Surrogate-model predictions

P6$_3$/mmc Tb(10-10) on a Fm-3m ThN(100) substrate was studied in estimated r2SCAN+rVV10, where its ideal work of separation equals 2.08 J m⁻².
P4/mmm PdHg(101) on a P6/mmm BaAg$_5$(0001) substrate was studied in estimated r2SCAN+rVV10, where its ideal work of separation equals 2.14 J m⁻².
Within estimated r2SCAN+rVV10, Fm-3m InTe(100) on Pm-3m TmTl(111) is found to have an ideal work of separation of 1.8 J m⁻².
Within estimated r2SCAN+rVV10, R-3m CuGaO$_2$(01-12) on a Pm-3m KMnF$_3$(100) substrate is found to have an ideal work of separation of 1.23 J m⁻².
P6$_3$/mmc Tl(10-11) on an I4/mmm Ba$_2$ZnN$_2$(110) substrate was studied in estimated r2SCAN+rVV10 (remark: this method failed a lab check: work of separation), where its ideal work of separation equals 0.72 J m⁻².
P4/ncc Sr$_3$SiO$_5$(101) on an I-4 BPO$_4$(100) substrate was studied in estimated r2SCAN+rVV10, where its ideal work of separation equals 1.44 J m⁻².
Within estimated r2SCAN+rVV10, Fm-3m CoO(100) on a P-3m1 HfSe$_2$(0001) substrate is found to have an ideal work of separation of 0.67 J m⁻².
Within estimated r2SCAN+rVV10, R-3c LaAlO$_3$(11-20) on a Fm-3m Xe(110) substrate is found to have an ideal work of separation of 0.24 J m⁻².